Estimates only: a machine-learned model predicted what each named method would give, and no value below is a calculation or measurement. Some random noise has been added.

The pair binding energy (energy of the isolated neutral defects minus that of the neutral pair) for an extra Ni atom between lattice sites adjacent to Si on the N sublattice in bulk hexagonal BN, according to estimated HSE06, is about 4.2 eV.
Result for one Cr atom in an interstitial position and Al on the Ca sublattice in adjacent positions in the CaF2 lattice, estimated HSE06 level, pair binding strength (energy by which the neutral pair lies below its separate neutral constituents): 1.5 eV.
System: an extra W atom between lattice sites paired with an extra Ru atom between lattice sites at nearest-neighbour distance in bulk hexagonal BN; functional: estimated HSE06; binding energy (separated minus paired, all defects neutral): 1.6 eV.
The predicted pair dissociation energy (energy needed to split the neutral pair into isolated neutral defects) for Co at a site normally held by Hf and an interstitial O atom on neighbouring sites in monoclinic HfO2, using estimated HSE06, is 1.5 eV.
Within the estimated HSE06 approximation, the neutral complex binding energy for a single Ni atom replacing Zn directly beside one Pd atom in an interstitial position in ZnS (F-43m) takes the value 1.4 eV.
We report the estimated HSE06 neutral complex binding energy for one Zn atom in place of a host Zr atom with substitutional Si on the O site as its nearest neighbour in monoclinic ZrO2 as 3.8 eV.
Entry for S at an interstitial site as a nearest neighbour of Cl at a site normally held by F in CaF2: estimated HSE06 binding energy (separated minus paired, all defects neutral) = about -0.2 eV.
The estimated HSE06 data give the binding energy (drop in energy from two distant neutral defects to one neutral pair) for a single Mo interstitial and the Pt_i defect side by side in cuprite Cu2O as about 3.2 eV.
For a system consisting of P at a site normally held by O in the first coordination shell of one Hf atom in place of a host Y atom in bixbyite Y2O3, the estimated HSE06 defect binding energy (pair and separate parts all uncharged, positive means bound) is 3.8 eV.
Estimated HSE06 pair stabilization energy (energy saved by combining two neutral defects into a neutral complex) for the Cl-on-O substitution and Co on the Mg sublattice in adjacent positions in the MgO (Fm-3m) lattice: 2.05 eV.
When the first-neighbour pair formed by the Bi_Hf substitutional defect and Si substituting for Hf in HfO2 (P21/c) (remark: all defects neutral) is treated with estimated HSE06, the defect-defect binding energy is 0.71 eV.
For the nearest-neighbour configuration of O occupying one As site and a single H interstitial in zinc-blende GaAs, the estimated HSE06 defect binding energy (pair and separate parts all uncharged, positive means bound) is 1.8 eV.
The neutral binding energy (referenced to the two isolated neutral defects, positive if pairing is favoured) obtained with estimated HSE06 for substitutional Mo on the Ca site paired with As on the Ca sublattice at nearest-neighbour distance in CaF2 (Fm-3m) is about 1.0 eV.
The estimated HSE06 data give the defect binding energy (pair and separate parts all uncharged, positive means bound) for a defect pair in C with one C atom in an interstitial position next to the Mo interstitial as 5.08 eV.
Density functional theory with estimated HSE06 puts the association energy (energy released on pairing, with all species neutral) for α-quartz SiO2 with one Zr atom in an interstitial position sitting right next to the Li interstitial at -0.3 eV.
